Machine-learning estimates:

With ML-DFT-r2SCAN, we obtain for Sc3Pd4Sn (Im-3m, cubic) a bulk modulus of 127 GPa.